Machine-learning estimates (not simulated directly).

## Dy3InS6 (dysprosium indium sulfide) (R3), antisite In on the S sublattice (In_S)
ML-HSE06 results
remark: further charges may be stable; 4f levels left out
E(0/+) - E_VBM: 2.45 eV

## InAs (P63mc), As vacancy
ML-r2SCAN with HSE06 band edges results
remark: further charges may be stable
E(0/+) - E_VBM: 0.45 eV

## Ge3PAuSe8 (I222), vacant Se site (Va_Se)
ML-HSE06 results
remark: further charges may be stable
E(0/+) - E_VBM: 0.31 eV

## Bi2Al4O9 (Pbam), Fe on Al's site
ML-HSE06 results
remark: further charges may be stable
E(0/+) - E_VBM: 0.63 eV

## InAlN2 (indium aluminum nitride) (Pmc2_1), N self-interstitial (N_i)
ML-HSE06 results
remark: further charges may be stable
E(0/+) - E_VBM: 1.76 eV

## CoGaO2 (P63/mmc), interstitial Ga
ML-HSE06 results
remark: further charges may be stable
E(0/+) - E_VBM: 2.33 eV

## Li4SrP2 (R-3m), O on Sr's site
ML-HSE06 results
remark: further charges may be stable
E(0/+) - E_VBM: 0.25 eV

## BiGaN2 (Pmc21), Ga vacancy
ML-HSE06 results
remark: further charges may be stable
E(0/+) - E_VBM: 0.98 eV

## HgCdO2 (mercury cadmium oxide) (R-3m), F dopant on an O site (F_O)
ML-r2SCAN with HSE06 band edges results
remark: further charges may be stable
E(0/+) - E_VBM: 1.74 eV

## BaHfSi3O9 (P-6c2), La dopant on a Ba site (La_Ba)
ML-r2SCAN with HSE06 band edges results
remark: further charges may be stable
E(0/+) - E_VBM: 5.43 eV

## AgIn$_{2}$PSe$_{2}$ (I$\bar{4}$m2), samarium-for-silver substitution
ML-HSE06 results
remark: further charges may be stable; 4f levels left out
E(0/+) - E_VBM: 0.88 eV

## CaV2O6 (calcium vanadium oxide) (C2/m), N dopant on an O site (N_O)
ML-r2SCAN with HSE06 band edges results
remark: further charges may be stable
E(0/+) - E_VBM: 1.48 eV

## Sc3GaTe6 (scandium gallium telluride) (Cmc2_1), Nb dopant on a Sc site (Nb_Sc)
ML-r2SCAN+rVV10 with HSE06 band edges results
remark: further charges may be stable
E(0/+) - E_VBM: 0.35 eV

## Si (Fd-3m), P on Si's site
ML-r2SCAN results
remark: further charges may be stable
E(0/+) - E_VBM: 1.08 eV

## ZnGaAsS (R3m), P dopant on a Ga site (P_Ga)
ML-HSE06 results
remark: further charges may be stable
E(0/+) - E_VBM: 1.10 eV

## Sr2NdSc3Sb4O14 (P1), antisite Sb on the Sc sublattice (Sb_Sc)
ML-HSE06 results
remark: further charges may be stable; 4f levels left out
E(0/+) - E_VBM: 1.33 eV

## MgMoO4 (magnesium molybdenum oxide) (C2/m), N dopant on an O site (N_O)
ML-r2SCAN with HSE06 band edges results
remark: further charges may be stable
E(0/+) - E_VBM: 0.97 eV

## CaAl2Si2O8 (P-1), antisite Al on the Si sublattice (Al_Si)
ML-DD-RSH-CAM results
remark: further charges may be stable
E(0/+) - E_VBM: 1.68 eV

## Cr2Cu2SnGeSe8 (P2_1), Ni dopant on a Cu site (Ni_Cu)
ML-HSE06 results
remark: further charges may be stable
E(0/+) - E_VBM: 0.55 eV

## huntite CaMg3(CO3)4, F dopant on an O site (F_O)
ML-r2SCAN with HSE06 band edges results
remark: further charges may be stable
E(0/+) - E_VBM: 3.89 eV

## K3NbSe4 (Pnma), Sr on K's site
ML-r2SCAN+rVV10 with HSE06 band edges results
remark: further charges may be stable
E(0/+) - E_VBM: 2.09 eV

## In3AlAs4 (indium aluminum arsenide) (P-43m), As self-interstitial (As_i)
ML-HSE06 results
remark: further charges may be stable
E(0/+) - E_VBM: 0.83 eV

## BaMg2As2 (barium magnesium arsenide) (P-3m1), O dopant on an As site (O_As)
ML-r2SCAN+rVV10 with HSE06 band edges results
remark: further charges may be stable
E(0/+) - E_VBM: 1.46 eV

## ZnCr2O4 (zinc chromium oxide) (P2_1/c), Cl dopant on an O site (Cl_O)
ML-HSE06 results
remark: further charges may be stable
E(0/+) - E_VBM: 3.44 eV